Surrogate-model predictions

4H-SiC [P63mc], vanadium (V, which isn't a vacancy) on Si's site next to vanadium (V, which isn't a vacancy) on Si's site; ML-predicted hybrid DFT (HSE06); binding energy of the complex for (vanadium_{Si}–vanadium_{Si})[2−] formed from vanadium_{Si}[1−] + vanadium_{Si}[1−] (positive if bound): -0.22 eV
c-silicon, vanadium interstitial neighboring a Ga substitutional; surrogate HSE06; pair binding energy (Fermi level at the valence band maximum, > 0 is attractive): 1.1 eV
bulk 2H-WSe2, Cr_i defect directly beside the Mo-on-W substitution; estimated HSE06 (remark: shallow levels aren't counted); thermodynamic charge transition level (+1/0) from the valence band: 1.3 eV
alpha-Ge, vanadium interstitial defect neighboring Si at a substitutional site; surrogate HSE (remark: shallow levels aren't counted); (+/0) CTL above the VBM: 0.64 eV
hexagonal La2O3, Be_La-Mn_i pair; ML-HSE06 (remark: shallow levels aren't counted); transition level below conduction band (+2/+1): 2.76 eV
beta-Ga2O3, Ag on Ga's site next to F on O's site; ML-estimated HSE06 (remark: shallow levels aren't counted); ε(0/-1) referenced to the valence band edge: 1.57 eV
zinc-blende InP [F-43m], O_P substitution next to an indium vacancy; ML-predicted HSE06; binding energy of the complex formed via O_P(+1) + v_In(-1) → O_P–v_In(0): 1.54 eV
rock-salt TaC, Ni_C–V_C complex; ML-estimated r2SCAN; hopping barrier for long-range diffusion: 3.99 eV
monoclinic ZrO2, Se_O substitutional defect and Ge at a site normally held by Zr on neighbouring sites; estimated HSE06; energy lowering upon pairing, Ge_Zr(0) + Se_O(+4) → Ge_Zr–Se_O(+4): 1.49 eV
rock-salt MgO, substitutional Ga on the Mg site and Cl at a site normally held by O on neighbouring sites; ML-HSE06; fixed-charge binding energy (q = 0): 1.02 eV
SiGe, ordered as zinc blende (the real alloy is random), Hf_Ge substitution next to an extra, interstitial Cu atom; ML-HSE06 (remark: shallow levels aren't counted); +1/-1 level relative to the VBM: 0.95 eV
monoclinic HfO2, first-neighbour pair formed by substitutional W on the Hf site and substitutional W on the Hf site; surrogate HSE06; binding energy (positive if they attract) (W_Hf(+1) + W_Hf(+2) → W_Hf–W_Hf(+3)): -0.14 eV
rhombohedral LaAlO3, Be on Al's site next to interstitial N; estimated HSE06; binding energy (positive if they attract) (Be_Al(0) + N_i(+2) → Be_Al–N_i(+2)): 1.88 eV
zinc-blende GaAs, Zr substituting for Ga in the first coordination shell of I substituting for As; ML-predicted HSE06; charge-neutral pair binding energy: 0.36 eV
anatase TiO2, Te on O's site next to a vacancy of Ti; ML-predicted HSE06 (remark: shallow levels aren't counted); energy of the +1/-2 transition below the conduction band bottom: 1.32 eV
bulk 2H-WS2, molybdenum atom occupying a tungsten site beside a cadmium atom occupying a tungsten site; ML-HSE06; binding energy with pair and constituents neutral: 0.03 eV
zircon, ZrSiO4, Sb substituting for Si immediately neighbouring the C_Zr substitutional defect; ML-predicted HSE06 (remark: shallow levels aren't counted); position of the -1/-2 level above the VBM: 4.97 eV
ZnO, Mo_i [+1], wurtzite; ML-estimated r2SCAN; activation energy for migration: 0.9 eV
diamond, Co atom occupying a C site paired with Ge replacing a C atom; ML-predicted HSE06 (remark: shallow levels aren't counted); energy of the 0/-1 transition above the valence band top: 3.59 eV
alpha-quartz SiO2 [P3221], Si on O's site next to a vacancy of O; estimated HSE06 (remark: shallow levels aren't counted); -1/-2 charge-state transition energy above the VBM: 5.87 eV
theta-Al2O3, Re replacing an Al atom paired with Zn at an Al site; surrogate HSE06; energy gain upon Re_Al(+2) + Zn_Al(0) → Re_Al–Zn_Al(+2): 0.18 eV
zinc-blende GaSb, nearest-neighbor pair of an extra, interstitial O atom and Be in place of one Ga atom; ML-HSE06; binding energy with the Fermi level at the conduction band's bottom: 0.33 eV
c-BN, Ta occupying one B site as a nearest neighbour of the Se_N substitutional defect; surrogate HSE06; charge-neutral pair binding energy: 2.29 eV
HfZrO4 [Pc], B on Hf's site next to Cu on Hf's site, an ordered alloy; ML-estimated HSE06 (remark: shallow levels aren't counted); transition level above valence band (-2/-3): 2.07 eV
rutile SnO2, W_Sn-V_O complex; ML-HSE06 (remark: shallow levels aren't counted); +1/0 charge-state transition energy above the VBM: 2.74 eV
cubic BAs, interstitial Cl next to interstitial Li; ML-predicted HSE06; pair binding energy at total charge +1: 0.54 eV
crystalline InGaZnO4, with Ga and Zn ordered in rows, Li_Ga substitutional defect in the first coordination shell of the Sc-on-In substitution; ML-HSE06; defect-pair binding energy for Li_Ga(-1) + Sc_In(0) → Li_Ga–Sc_In(-1): 0.09 eV
alpha-quartz GeO2, Si_O-Ti_Ge complex; ML-predicted HSE06; defect-pair binding energy for Si_O(+2) + Ti_Ge(0) → Si_O–Ti_Ge(+2): 0.86 eV
rhombohedral LiTaO3, Sb interstitial [+5]; ML-r2SCAN; diffusion barrier: 3.36 eV
zinc-blende ZnS [F-43m], Ti_Zn-Na_i pair; ML-HSE06; binding energy (positive if they attract) (Ti_Zn(-1) + Na_i(+1) → Ti_Zn–Na_i(0)): 0.73 eV
bixbyite In₂O₃ [Ia3̄], complex formed by a vanadium interstitial and a substitutional C impurity at the O site; ML-HSE06 hybrid DFT (remark: shallow levels aren't counted); transition level ε(3+/+) measured from the VBM: 2.03 eV
InGaAs2, Hf interstitial in the +2 charge state, ordered zinc-blende; estimated r2SCAN; migration energy: 1.15 eV